monoclinic Tl₂HfTeO₆ (P2₁/c)
functional: ML-r²SCAN+U
mh*: 1.4 m0

cubic V₆RhIr (Pm-3)
functional: ML-r²SCAN
shear modulus G: 117 GPa